Estimated by a model fitted to DFT

Crystal & Functional & Remark & Result \\
\hline
Fm-3m ScN(100) on P63/mmc CuScO2(10-10) & ML-estimated r²SCAN+rVV10 & - & work per unit area to separate the interface into two free surfaces 1.3 J m-2 \\
V$_{2}$AlC(10$\bar{1}$0) [P6$_{3}$/mmc]/Cu$_{2}$ZnGeSe$_{4}$(101) [I$\bar{4}$2m] interface & ML-estimated r²SCAN+rVV10 & this method failed a lab check: work of separation & work per unit area to separate the interface into two free surfaces 1.6 J m-2 \\
ScB$_{2}$(10$\bar{1}$1) [P6/mmm]/TaSb$_{2}$(10$\bar{1}$) [C2/m] interface & ML-estimated r²SCAN+rVV10 & - & work per unit area to separate the interface into two free surfaces 1.6 J m-2 \\
ThRh$_{3}$(100) [Pm$\bar{3}$m]/Cu$_{3}$Al(001) [Pmmn] interface & ML-estimated r²SCAN+rVV10 & - & work per unit area to separate the interface into two free surfaces 4.1 J m-2 \\
Mg(10$\bar{1}$0) [P6$_{3}$/mmc]/HfIr$_{3}$(100) [Pm$\bar{3}$m] interface & ML-estimated r²SCAN+rVV10 & - & work per unit area to separate the interface into two free surfaces 4.1 J m-2 \\
P4/nmm Ba2OTe(001) on Cmc21 K2S3(010) & ML-estimated r²SCAN+rVV10 & - & work per unit area to separate the interface into two free surfaces 0.4 J m-2 \\
CdS(111)A [F$\bar{4}$3m]/MgI$_{2}$(0001) [P$\bar{3}$m1] interface & ML-estimated r²SCAN+rVV10 & - & work per unit area to separate the interface into two free surfaces 0.3 J m-2 \\
BaS(100) [Fm$\bar{3}$m]/GeO$_{2}$(100) [P4$_{2}$/mnm] interface & ML-estimated r²SCAN+rVV10 & - & work per unit area to separate the interface into two free surfaces 0.6 J m-2 \\
CuPd(110) on ScB2(10−11) (aluminium diboride structure) & ML-estimated r²SCAN+rVV10 & this method has passed no lab check, and failed one on pairs that react & reversible work per unit area to separate the interface into two free surfaces 3.4 J m-2 \\
Ca$_{2}$Sn(100) [Pnma]/SiO$_{2}$(001) [I$\bar{4}$2d] interface & ML-estimated r²SCAN+rVV10 & - & work per unit area to separate the interface into two free surfaces 2.7 J m-2 \\
ScSb(100) [Fm$\bar{3}$m]/Tc(0001) [P6$_{3}$/mmc] interface & ML-estimated r²SCAN+rVV10 & - & work per unit area to separate the interface into two free surfaces 2.6 J m-2 \\
Ru$_{5}$Si$_{3}$(110) [Pbam]/Pt(110) [Fm$\bar{3}$m] interface & ML-estimated r²SCAN+rVV10 & - & work per unit area to separate the interface into two free surfaces 5.1 J m-2 \\
Bi(0001) [R$\bar{3}$m]/XeF$_{2}$(101) [I4/mmm] interface & ML-estimated r²SCAN+rVV10 & this method failed a lab check: work of separation & work per unit area to separate the interface into two free surfaces 0.2 J m-2 \\
Pt(111) on top of IrSi(011) (MnP structure) & ML-estimated r²SCAN+rVV10 & this method has passed no lab check, and failed one on pairs that react & reversible work per unit area to separate the interface into two free surfaces 3.6 J m-2 \\
PdGe(011) [Pnma]/Pa(110) [I4/mmm] interface & ML-estimated r²SCAN+rVV10 & - & work per unit area to separate the interface into two free surfaces 3.1 J m-2 \\
Pm-3m TbMg(100) on Pm-3n Mo3Ga(100) & ML-estimated r²SCAN+rVV10 & - & work per unit area to separate the interface into two free surfaces 3.2 J m-2 \\
KAuO$_{2}$(010) [Pmmm]/Si(100) [Fd$\bar{3}$m] interface & ML-estimated r²SCAN+rVV10 & - & work per unit area to separate the interface into two free surfaces 0.4 J m-2 \\
Ti$_{3}$AlC$_{2}$(0001) [P6$_{3}$/mmc]/TlSbTe$_{2}$(0001) [R$\bar{3}$m] interface & ML-estimated r²SCAN+rVV10 & this method failed a lab check: work of separation & work per unit area to separate the interface into two free surfaces 1.8 J m-2 \\
P63/m Nb3S4(10-10) on P4/mbm V3B2(201) & ML-estimated r²SCAN+rVV10 & - & work per unit area to separate the interface into two free surfaces 2.4 J m-2 \\
CoAl(110) [Pm$\bar{3}$m]/Mo$_{5}$Si$_{3}$(110) [I4/mcm] interface & ML-estimated r²SCAN+rVV10 & - & work per unit area to separate the interface into two free surfaces 4 J m-2 \\
Pbam Ca2SnO4(010) on P63/mmc LiNbO2(0001) & ML-estimated r²SCAN+rVV10 & - & work per unit area to separate the interface into two free surfaces 1.6 J m-2 \\
YH$_{2}$(111) [Fm$\bar{3}$m]/WSi$_{2}$(001) [I4/mmm] interface & ML-estimated r²SCAN+rVV10 & - & work per unit area to separate the interface into two free surfaces 2.6 J m-2 \\
LiTl(100) [Pm$\bar{3}$m]/HoMg(100) [Pm$\bar{3}$m] interface & ML-estimated r²SCAN+rVV10 & - & work per unit area to separate the interface into two free surfaces 1.9 J m-2 \\
NiAl(110) [Pm$\bar{3}$m]/Ti$_{8}$Se$_{3}$(20$\bar{1}$) [C2/m] interface & ML-estimated r²SCAN+rVV10 & - & work per unit area to separate the interface into two free surfaces 3.4 J m-2 \\